Estimates, from a fitted model

The ML-estimated Poisson coefficient of Ti₂Sm₃ intermetallic (#194) (room temperature) is 0.28.
% Zr₂.₁Ni₂Sn₀.₉ intermetallic: ML-estimated Poisson ratio = 0.31